Machine-learning estimates, not calculations

Nb$_2$C(011)/Zr$_3$O(10-11)
functional: ML-estimated r2SCAN+rVV10
work of separation W$_{sep}$: 3.45 J m⁻²

NiAs(10-10)/WSi$_2$(001)
functional: ML-estimated r2SCAN+rVV10
work of separation W$_{sep}$: 1.89 J m⁻²